Task: estimate the ML-r²SCAN result for Li12HfTh2O15 in Pa-3, #205 (remark: without LO-TO splitting).
Answer: highest-frequency Γ mode without LO–TO splitting 795 cm-1

Q: What does ML-r2SCAN+rVV10 give for NaY3SiS7 in P63, #173 (remark: without LO-TO splitting)?
A: The highest-frequency Γ mode without LO–TO splitting is 565 cm-1.

Task: estimate the ML-r²SCAN result for Na3GaF6 in P21/c (remark: without LO-TO splitting).
Answer: highest-frequency Γ mode without LO–TO splitting 539 cm-1

Q: What does ML-r2SCAN+rVV10 give for BaSrHf2PbO8 in C2, #5 (remark: without LO-TO splitting)?
A: The highest-frequency Γ mode without LO–TO splitting is 764 cm-1.

Q: What does ML-r²SCAN give for Mg6GeO8 in Fm-3m, #225 (remark: without LO-TO splitting)?
A: The highest-frequency Γ mode without LO–TO splitting is 637 cm-1.

Q: What does ML-HSEsol give for TiB4S4 in I-4, #82 (remark: without LO-TO splitting)?
A: The highest-frequency Γ mode without LO–TO splitting is 869 cm-1.

Task: estimate the ML-r²SCAN result for PdAu8Al6 in R-3, #148 (remark: without LO-TO splitting).
Answer: highest-frequency Γ mode without LO–TO splitting 308 cm-1

Q: What does ML-HSE give for ZrTi3O8 in P2, #3 (remark: without LO-TO splitting)?
A: The highest-frequency Γ mode without LO–TO splitting is 835 cm-1.

Q: What does ML-r2SCAN+U give for Gd4Mg3ZnFe4O16 in Fdd2, #43 (remark: without LO-TO splitting)?
A: The highest-frequency Γ mode without LO–TO splitting is 696 cm-1.

Q: What does ML-r2SCAN+U give for PtTa16Mo7O48 in Cm, #8 (remark: without LO-TO splitting)?
A: The highest-frequency Γ mode without LO–TO splitting is 877 cm-1.

Task: estimate the ML-r²SCAN result for CsBrO3 in R3m (remark: without LO-TO splitting).
Answer: highest-frequency Γ mode without LO–TO splitting 791 cm-1

Task: estimate the ML-r²SCAN result for YZrSbO6 in P42nm, #102 (remark: without LO-TO splitting).
Answer: highest-frequency Γ mode without LO–TO splitting 767 cm-1

Q: What does ML-r²SCAN give for Nb2Ga in P42/mnm, #136 (remark: without LO-TO splitting)?
A: The highest-frequency Γ mode without LO–TO splitting is 292 cm-1.

Q: What does ML-r²SCAN give for LiFeSe2 in I-42d, #122 (remark: without LO-TO splitting)?
A: The highest-frequency Γ mode without LO–TO splitting is 337 cm-1.

Task: estimate the ML-r2SCAN+rVV10 result for Sr3Te2Se in P4/nmm, #129 (remark: without LO-TO splitting).
Answer: highest-frequency Γ mode without LO–TO splitting 160 cm-1

Task: estimate the ML-r²SCAN result for Ba4SrCaBi2O12 in P1, #1 (remark: without LO-TO splitting).
Answer: highest-frequency Γ mode without LO–TO splitting 699 cm-1

Q: What does ML-r²SCAN give for Eu3CoON2 in P4/mmm, #123 (remark: without LO-TO splitting)?
A: The highest-frequency Γ mode without LO–TO splitting is 683 cm-1.

Q: What does ML-r2SCAN+rVV10 give for CuAl3As2Se2 in P-4m2, #115 (remark: without LO-TO splitting)?
A: The highest-frequency Γ mode without LO–TO splitting is 408 cm-1.

Q: What does ML-r2SCAN+rVV10 give for Zn8SbAs3Au4O24 in C2, #5 (remark: without LO-TO splitting)?
A: The highest-frequency Γ mode without LO–TO splitting is 774 cm-1.

Q: What does ML-r²SCAN give for Ag3In7 in Im-3m, #229 (remark: without LO-TO splitting)?
A: The highest-frequency Γ mode without LO–TO splitting is 150 cm-1.

Q: What does ML-r2SCAN+U give for SrNb2O6 in C2/m (remark: without LO-TO splitting)?
A: The highest-frequency Γ mode without LO–TO splitting is 840 cm-1.

Q: What does ML-r²SCAN give for Hf3In2N2 in C2/m (remark: without LO-TO splitting)?
A: The highest-frequency Γ mode without LO–TO splitting is 590 cm-1.

Task: estimate the ML-r²SCAN result for SrIr2O6 in R3, #146 (remark: without LO-TO splitting).
Answer: highest-frequency Γ mode without LO–TO splitting 696 cm-1

Task: estimate the ML-r²SCAN result for Rb3K2NpO6 in C2/m, #12 (remark: without LO-TO splitting).
Answer: highest-frequency Γ mode without LO–TO splitting 628 cm-1